Neural-network predictions for known or invented materials (not first-principles results)

## Fe2Cu6SnTe4S4 [P-1]
ML-r2SCAN and PBEsol+U results
reflectivity below the band gap: 0.380

## Sr3Rh3NbSi2O14 [P321, no. 150]
ML-DFT-HSE06 results
reflectivity below the band gap: 0.113